Machine-learning estimates, not calculations

| compound | space group | case | functional | result |
|---|---|---|---|---|
| baddeleyite-type HfO2 | - | nearest-neighbour configuration of the Lu-on-Hf substitution and one Co atom in an interstitial position | ML-predicted HSE06 | complex binding energy with E_F at the host's own trapped hole's level 0.43 eV |
| SiC | F-43m | 0 state of O_Si–V_Si pair, 3C | ML-predicted r2SCAN | long-range migration barrier 5.23 eV |